Wherever a method is named below, the value is a machine-learned estimate of what it would give, not a calculation or measurement. Some random noise has been added.

Within ML-estimated r2SCAN, the segregation energy per dopant atom for Al at an interstitial site in the interfacial region of TaSn2/Si(001) (remark: an idealized interface) comes to about -2.93 eV.
Turning to one Zr atom in an interstitial position with the H-on-O substitution as its nearest neighbour in Al2O3 (R-3c), the ML-estimated HSE06 binding energy (drop in energy from two distant neutral defects to one neutral pair) amounts to 2.78 eV.
The pairing energy (isolated neutral defects minus neutral pair, positive if bound) for Ca on the Ge sublattice as a nearest neighbour of the Mn_i defect in SiGe (F-43m), according to ML-estimated HSE06, is 2.4 eV.
ML-estimated r2SCAN+rVV10 work of adhesion (energy per area to part the interface into relaxed surfaces, leaving the impurity where the energy is lower) for Rh(001) in contact with BaWO4(001) (scheelite structure) across an interface containing 7.9 atoms/nm² of F (remark: this method failed a lab check: a work of adhesion's change between two substrates): about 1.19 J/m².
In ML-estimated HSE06, the pair binding energy associated with a complex of an interstitial Sc atom and a single Na interstitial at nearest-neighbour separation in zinc-blende GaSb (remark: all defects neutral) is 0.7 eV.
In the case of Pt(111) bonded to B-ended ReB2(0001) (rhenium diboride structure) with an amount of S equivalent to 1 ML in between (remark: not checked against measurements), the relaxed work of separation (cost per unit area of detaching the film, with the impurity on the more favourable face) from ML-estimated r2SCAN is 0.59 J/m2.
For La on a host lattice site paired with the Ag_Ge substitutional defect at nearest-neighbour distance in Ge, the ML-estimated HSE06 pairing energy (isolated neutral defects minus neutral pair, positive if bound) is 1.6 eV.
The ML-estimated r2SCAN value of the segregation energy (final minus initial energy as the dopant leaves the semiconductor interior for the best interface site) for the Al-on-Si substitution sitting between the CoSi (FeSi type) film and the Si(111) surface (remark: an idealized interface) is about -1.1 eV.
With ML-estimated r2SCAN, the work of separation (relaxed, with the impurity staying on whichever surface gives the lower energy) for the CuAu(101)/rhombohedral oxyfluoride-type YOF(0001) interface with Al at 2.4 atoms per nm² (remark: not checked against measurements) is 0.4 J/m².
For the relaxed separation work (lower of the values for leaving the impurity on the film or on the substrate) of the Sb(0001)/CuAl2-type Ta2Si(101) junction incorporating 1/3 ML of C (remark: not checked against measurements), ML-estimated r2SCAN yields 1.3 J/m2.
